Properties predicted by machine learning for possibly hypothetical materials (not first-principles results):

With ML-r2SCAN+rVV10, we obtain for O3Pd4Y2Sb2 (P-3m1) an interband imaginary permittivity ε″ at 0.75 eV of 17.0.
With ML-r²SCAN, we obtain for Ni2IrZn8 (C2/m) a −Re(ε)/Im(ε) at a wavelength of 633 nm of 0.29.
Calculations on YNbVReO6 (R3m) with ML-r2SCAN+U and HSE06 yield a highest electromechanical coupling k² in the thickness-shear mode of 1.9 %.
With ML-r²SCAN, we obtain for Y2InGe2 (Pmmm) a mass-specific isochoric heat capacity at 298 K of 0.273 J g⁻¹ K⁻¹.
With ML-r²SCAN, we obtain for LaIrAuSn2 (P4/nmm) a ħω_p,min of 3.45 eV.
With ML-r²SCAN, we obtain for OsLa2C (R3m) a reflectance (λ = 450 nm) of 44.2 %.
With ML-r²SCAN, we obtain for Al2ZnPd16Pt7 (P-6m2) an interband imaginary permittivity ε″ at 1.5 eV of 29.1.
With ML-r²SCAN, we obtain for Y2HfSc2TiO10 (P2/m) an effective hole mass along the crystallographic c axis of 3.3 m_0.
With ML-r²SCAN, we obtain for BaLa2ZnSe5 (I4/mcm) a volume of 27.5 Å^3/atom.
With ML-r²SCAN, we obtain for Tb5O4(GeO3)2Cl3 (C2/m) a Fröhlich polaron coupling constant for holes of 7.9.
With ML-HSE06, we obtain for CaCu(SO4)2 (C2/m) a below-gap reflectance of 0.0603.
With ML-r²SCAN, we obtain for Nb6WMo (Amm2) an imaginary part of the dielectric function at 633 nm of 23.1.
With ML-r2SCAN+rVV10, we obtain for Tl2Ge2Se3 (C2/m) a reflectance (λ = 550 nm) of 44.5 %.
With ML-r²SCAN, we obtain for Zr3Pd7Si4 (C2/m) an interband imaginary permittivity ε″ at 1.5 eV of 26.1.
With ML-r2SCAN+rVV10, we obtain for amorphous Si37Al36Ca27 oxide (remark: a learned potential made the glass) a ⟨CN_cation⟩ of 4.67.
Calculations on GaNi4Sn4Pt4 (Pc) with ML-r2SCAN+rVV10 yield a Young's modulus E of 146 GPa.